Estimated by a model fitted to DFT

formula  symmetry  system  functional  remark  result
monoclinic HfO2  P21/c  Na in place of one Hf atom paired with substitutional Ti on the Hf sublattice  ML-estimated HSE06  shallow levels aren't counted  transition level above valence band (0/-1) 0.82 eV
monoclinic ZrO2  -  Y_Zr-Ni_i complex  ML-HSE06  -  energy lowering upon pairing, Y_Zr(-1) + Ni_i(0) → Y_Zr–Ni_i(-1) 0.23 eV
4H-SiC  -  Cl on C's site next to Ga on C's site  surrogate HSE06  -  binding energy in the neutral charge state 2.18 eV
alpha-Al2O3  -  Al vacancy next to a Ni_i interstitial  ML-HSE06  -  binding energy with pair and constituents neutral 8.25 eV
diamond cubic Si  Fd-3m  complex of Pd replacing a Si atom and a Cl_i interstitial  surrogate HSE06  -  association energy for Pd_Si(-1) + Cl_i(+1) → Pd_Si–Cl_i(0) 1.25 eV
zinc-blende SiGe  F-43m  one P atom in place of a host Si atom next to one S atom in place of a host Si atom, an ordered alloy  ML-HSE06  -  energy released by the reaction P_Si(+1) + S_Si(+1) → P_Si–S_Si(+2) -0.15 eV